crystal; space group; system; method; remark; result
antimony pentoxide; C2/m, monoclinic; temperature: 300; ML-r2SCAN meta-GGA; -; mean lattice thermal conductivity with one isotope of each element at 300 K by the Boltzmann equation in r2SCAN 17.4 W/(m K)
P3121 Te(10-10) on Pbcm TlF(100); -; -; ML-r²SCAN+rVV10 with HSE06 band edges; -; valence offset (film less substrate) 1.64 eV
Ta17SbN30; Amm2, orthorhombic; -; ML-HSE06 hybrid DFT; -; estimated band gap 1.97 eV
MnNiMg30O32; P4/mmm, tetragonal; -; ML-HSE06 hybrid DFT; -; estimated band gap 4.18 eV
Ba2AlCoO5; P21/c; -; ML-HSE06 hybrid DFT; -; estimated band gap 3.16 eV
(011) Sc4Co6Ge6AuC surface; Imma, orthorhombic; -; ML-r2SCAN meta-GGA; -; work function 4.15 eV
Zr3Ga2/aluminum nitride (10-10) Schottky contact; -; -; ML-r2SCAN meta-GGA; -; interface energy 1.73 J/m²
(01-12) copper gallium oxide surface; R-3m, rhombohedral; -; ML-r2SCAN meta-GGA; -; adsorption energy of H2O by r2SCAN -0.79 eV
Ag4BaAs2; P42/mnm, tetragonal; -; ML-r2SCAN meta-GGA; -; bulk modulus 71 GPa
a-Se36Ca34S16Te14; -; -; ML-r²SCAN+rVV10; a learned potential made the glass; Young's modulus 31.9 GPa
a-Te91Ge9; -; -; ML-r²SCAN+D3; a learned potential made the glass; formation energy 0.10 eV/atom
a-HfO2 covered by Cd3Y; -; -; ML-r2SCAN meta-GGA; a learned potential made the glass; unrelaxed work of separation 2.09 J/m²
BaGe2As2; P42mc; S on As's site; ML-r²SCAN+rVV10 with HSE06 band edges; further charges may be stable; transition level above valence band (+1/0) 0.69 eV
(010) HgPbSrO2Cl2 surface; Cm, monoclinic; -; ML-r2SCAN meta-GGA; -; ionization energy 6.05 eV
K2Ag2SiS4; Fddd; -; ML-HSE06 hybrid DFT; -; electronic permittivity 4.23
a-ZrO2 covered by HfCu; -; -; ML-r2SCAN meta-GGA; a learned potential made the glass; unrelaxed work of separation 3.77 J/m²